ML-r2SCAN gives a neutral Hg vacancy in Hg7Tl5 (C2/m) (Hg-rich) a formation energy of 0.24 eV. ML-r2SCAN+rVV10 gives the divanadium carbide (110) (ζ-Fe2N structure)/palladium(001) interface (remark: this method failed a lab check) a work of separation of 4.61 J/m². an ML model of a dielectric-dependent hybrid + spin-orbit coupling gives a β-Al0.75Ga1.25O3/β-Al1.25In0.25Ga0.5O3 heterostructure on β-Al1.25Ga0.75O3(−201) (remark: this method failed a lab check) a hole barrier from the first layer into the second of -0.09 eV. ML-HSE06 + spin-orbit coupling gives a GaAs0.9375P0.0625/In0.25Al0.75As heterostructure on In0.875Al0.125P(110) (remark: this method failed a lab check) a hole barrier from the first layer into the second of 0.46 eV. ML-HSE06 + spin-orbit coupling gives In0.0625Al0.9375N/Al0.75Ga0.25N on In0.25Ga0.75N(10−10) (remark: this method failed a lab check) a hole barrier from the first layer into the second of -0.11 eV. ML-HSE06 + spin-orbit coupling predicts that Si0.875Sn0.125/Si0.9375Ge0.0625 on Si(001) (remark: this method failed a lab check) has a hole barrier from the first layer into the second of 0.44 eV. ML-r2SCAN predicts that the (10-2) surface plane of triclinic AcAs (#2) has an ionization energy of 3.63 eV. ML-HSE06 gives melt-quenched amorphous SiTaOxNy (Si:Ta = 57:43, O:N = 67:33) (remark: a learned potential made the glass) an estimated gap with tail states of 3.29 eV. ML-r2SCAN+rVV10 gives the HfTe2 bilayer (remark: this method failed a lab check) a work of separation of 0.310 J/m². ML-r2SCAN+rVV10 predicts that monoclinic InS3SbSe (#14) has an estimated band gap of 1.28 eV. an ML model of a dielectric-dependent hybrid + spin-orbit coupling gives a Ba0.5Ca0.5TiO3/LaAl0.5Y0.5O3 heterostructure on Na0.5Ag0.5NbO3(001) (remark: this method failed a lab check) an electron barrier from the first layer into the second of 3.18 eV. ML-r2SCAN, quasi-harmonic to first order predicts that orthorhombic Ge2N3Na (#71) has a mean linear thermal expansion at 300 K by r2SCAN of 8.4 10⁻⁶/K. ML-HSE06 gives trigonal CdMg2Sb2 (#156) an estimated band gap of 0.44 eV. ML-r2SCAN predicts that monoclinic LaS4SrY2 (#10) has an estimated band gap of 0.00 eV. ML-r2SCAN gives monoclinic Cu9Ga6Pd5Sr10 (#10) an estimated band gap of 0.00 eV. ML-r2SCAN with HSE06's shift predicts that melt-quenched amorphous SiAlLaOxNy (Si:Al:La = 38:32:30, O:N = 53:47) (remark: a learned potential made the glass; this method failed a lab check) has an estimated Tauc gap of 4.24 eV. ML-r2SCAN+rVV10 predicts that the (001) surface plane of tetragonal CsKTe (#129) has a surface energy of 0.17 J/m2. ML-GW (G0W0 from r2SCAN) gives monoclinic BeCaFO4P (#9) an estimated band gap of 10.02 eV. ML-r2SCAN gives the (20-21) surface plane of hexagonal CaSiZn (#187) a surface energy of 1.06 J/m2. ML-HSE06 gives orthorhombic CuFe2Se3 (#62) an electronic permittivity of 10.1. ML-r2SCAN predicts that the (10-11) surface plane of rhombohedral N48Sc16TeW15 (#146) (from the bulk band edges) has an ionization energy of 5.90 eV. ML-r2SCAN predicts that NbSc on amorphous HfO2 (remark: a learned potential made the glass) has a unrelaxed work of separation of 3.98 J/m². ML-HSE06 predicts that Li3GeBr2F6 (C2/m) has an estimated band gap of 0.85 eV. ML-r2SCAN+rVV10 predicts that melt-quenched amorphous Si0.73Ge0.19P0.08O2.04 (remark: a learned potential made the glass) has a Young's modulus of 61 GPa. ML-r2SCAN with HSE06 band edges gives O vacancy in SrScSiBO6 (P21/c) (in the growth that favours it most) (remark: further charges may be stable) a formation energy with Fermi level in mid gap of 1.13 eV. ML-r2SCAN predicts that rhombohedral Ca2CdGa3Se6 (#166) has a plasma frequency of 1.98 eV. ML-r2SCAN+rVV10 predicts that melt-quenched amorphous Ge0.55P0.25Te0.2 (remark: a learned potential made the glass) has a Young's modulus of 49.8 GPa. ML-r2SCAN+rVV10 with HSE06 band edges gives Fm-3m LaP(100) on P42/mnm TiO2(110) a valence offset (film less substrate) of 3.08 eV. ML-r2SCAN predicts that a dinickel silicide contact to cadmium sulfide (10-10) has an interface energy of 1.49 J/m². ML-r2SCAN gives melt-quenched amorphous Ta0.44Hf0.4Zn0.16O2.06 (remark: a learned potential made the glass) a static dielectric constant of 18.5. ML-r2SCAN predicts that rhombohedral Cu3Rh12Ti5Tm3Zn15 (#166) has a formation energy of -0.57 eV/atom. ML-r2SCAN gives ZrSi on amorphous HfO2 with 2 O/nm² between them (remark: a learned potential made the glass) a unrelaxed work of separation of 3.04 J/m².